Surrogate-model predictions

Within surrogate r2SCAN+rVV10, Immm Ti3B4(001) on P6/mmm YCu5(10-10) is found to have a separation work of 3.33 J m-2.

a Sc3InN (110)/Nb3Au (110) junction was studied in surrogate r2SCAN+rVV10, where its separation work equals 3.01 J m-2.